AuZnPd (F-43m); ML-r²SCAN; formation energy per atom: -0.32 eV/atom
rhombohedral La2OSeF2(10-17) surface (R-3m), from the bulk band edges; ML-r²SCAN; ionization potential: 5.31 eV
orthorhombic PbHfF6(001) surface (Cmme), from the bulk band edges; ML-HSE06; ionization potential: 7.92 eV
amorphous Hf77Sr13Si10 oxynitride with 32% N; ML-r²SCAN+rVV10 (remark: a learned potential made the glass); mass density ρm: 8.41 g/cm³
monoclinic AgMg2BSe4(001) surface (Cm); ML-r²SCAN+rVV10; surface energy σ: 0.45 J/m2
orthorhombic LaMn2Ir3(201) surface (Cmmm); ML-r²SCAN; surface energy σ: 1.81 J/m2
trigonal Te11As(0001) surface (P-3m1); ML-r²SCAN; surface energy σ: 0.08 J/m2
CoPt(100) deposited on InAs(110); ML-r²SCAN+rVV10 with HSE06 band edges (remark: this method failed a lab check); ΦBn: -0.33 eV
rhombohedral Ca2Sn5S3 (R-3m); ML-optB86b-vdW; predicted VBM–CBM gap: 0.00 eV
orthorhombic Ru4O4Se3 (Amm2); ML-HSE06; predicted VBM–CBM gap: 0.00 eV
CsRbCu2Ge2S8 (P42/mnm); ML-r²SCAN; isotopically pure average lattice thermal conductivity at 300 K (r2SCAN, BTE): 0.63 W m⁻¹ K⁻¹
tetragonal Sr3MgTe2O8 (P4mm); ML-r²SCAN; predicted VBM–CBM gap: 0.78 eV
triclinic RbTmZrSe4 (P-1); ML-r²SCAN+rVV10; bulk modulus B: 29.0 GPa
AlInP2(001) [zincblende (100)]/cubic C(110) heterointerface, coincidence cell 2; ML-r²SCAN+rVV10 with HSE06 band edges; valence-band offset (AlInP2 minus C): 0.14 eV
cubic ScMnRuAl (F-43m); ML-r²SCAN; formation energy per atom: -0.52 eV/atom
tetragonal SrCu2BSe4 (I-42m); ML-r²SCAN; formation energy per atom: -0.68 eV/atom